| Crystal | Space group | Case | Theory | Remark | Result |
|---|---|---|---|---|---|
| YCuSe2 | C2/m | vanadium dopant on a copper site | ML-DFT-HSE06 | further charges may be stable | (1+/0) thermodynamic transition level above the valence band edge 1.30 eV |
| In0.375Ga0.625As0.4375P0.5625–Al0.1875Ga0.8125As0.4375Sb0.5625 heterointerface, coherently strained to (001)-oriented GaAs | - | - | ML-HSE06 with spin–orbit coupling | this method failed a lab check | conduction band step from the first layer to the second layer 0.29 eV |